Please note that all values here are machine-learned estimates of the indicated method's results, not actual calculations or measurements. Some random noise has been added.

In the case of the 1NN complex of one Ta atom in place of a host Al atom with the Ag_Al substitutional defect in AlAs (F-43m), the pair binding energy (energy of the isolated neutral defects minus that of the neutral pair) from ML-predicted HSE06 is 2.0 eV.
As for the first-neighbour pair formed by an interstitial Cu atom and the Ru interstitial in Si (remark: all defects neutral), the defect-defect binding energy with ML-predicted HSE06 comes out at about 0.6 eV.
Density functional theory with ML-predicted HSE06 puts the pair binding strength (energy by which the neutral pair lies below its separate neutral constituents) for vanadium occupying one Ge site adjacent to an extra Li atom between lattice sites in SiGe (F-43m) at about 0.77 eV.
For Be on a host lattice site at the interface that Ge(110) forms with HfSi (remark: an idealized interface), we find the ML-predicted r2SCAN dopant segregation energy (best interface site relative to the semiconductor interior, negative if the interface is preferred) to be -1.2 eV.
The ML-predicted r2SCAN result for the relaxed separation energy per unit area of a layer of Ag(111) on a substrate of LaAlO3(10-14) (rhombohedral perovskite structure) with 1.4e15 Ti atoms per square centimetre sandwiched between them (remark: not checked against measurements) is 2.2 J/m2.
For monolayer WS2 with a single Ta atom replacing W sitting right next to one Co atom adsorbed on the sheet (remark: all defects neutral), we find the ML-predicted HSE06 binding energy to be 1.9 eV.
System: the Cu/Ge(110) interface with a single Pd interstitial (remark: an idealized interface); functional: ML-predicted r2SCAN; segregation energy per dopant atom: -1.2 eV.
Within the ML-predicted r2SCAN approximation, the segregation energy (minimum dopant energy over interface sites minus its energy within the semiconductor) for B at an interstitial site at the Si(110) face beneath a layer of VPt2 (remark: an idealized interface) takes the value -2.69 eV.
We consider a single N atom replacing Ge and As on the Si sublattice on neighbouring sites in SiGe (F-43m), for which the ML-predicted HSE06 pair binding strength (energy by which the neutral pair lies below its separate neutral constituents) is 1.8 eV.
This section concerns Pt3Sn(111) deposited over S at 0.56 monolayer coverage on V-ended aluminium diboride-type VB2(0001) (remark: not checked against measurements), whose relaxed interfacial work of separation in ML-predicted r2SCAN is about 0.7 J/m².
Property: interfacial work of separation (both surfaces relaxed, impurity retained by the one that binds it more strongly); system: Al(111) deposited over 6.7e14 O atoms per square centimetre on tetragonal zirconia-type HfO2(101) (remark: not checked against measurements); ML-predicted r2SCAN value: 1.43 J/m².
In the ML-predicted r2SCAN description of P on a host lattice site at the plane of contact between TaPt2 and Si(001) (remark: an idealized interface), the best-site segregation energy (interface minus semiconductor interior) is -0.8 eV.
For the interface segregation energy (referenced to the dopant inside the semiconductor, negative if the best interface site attracts it) of ScGa2 on Si(001) with the Zn_i defect at the interface (remark: an idealized interface), ML-predicted r2SCAN yields about -2.2 eV.
With the ML-predicted HSE06 functional, the pair binding energy (energy of the isolated neutral defects minus that of the neutral pair) for an extra Ag atom between lattice sites adjacent to a single Sc interstitial in SiGe, ordered as zinc blende (the real alloy is random) works out to 1.0 eV.
Note that the ML-predicted r2SCAN interfacial dopant segregation energy for Zn substituting for Si at an interface site in the PdSn3 (relaxed from COD 1536193)/Si(001) stack (remark: an idealized interface) is -1.94 eV.
The predicted binding energy (neutral pair relative to its separate neutral parts, positive if bound) for Se at a site normally held by S and the Pd-on-Mo substitution side by side in MoS2 (P63/mmc), using ML-predicted HSE06, is 0.2 eV.
According to ML-predicted r2SCAN, the relaxed work of separation (impurity left on the energetically preferred surface) for In(101)/tetragonal zirconia-type ZrO2(001) with 1.1e15 atoms/cm² of H between film and substrate (remark: not checked against measurements) equals about 0.2 J/m².
According to ML-predicted HSE06, the pair binding energy for F at an interstitial site with the Ba-on-Ga substitution as its nearest neighbour in In0.5Ga0.5As, with In and Ga in alternate (001) planes (the real alloy is mostly random) (remark: all defects neutral) equals 1.2 eV.
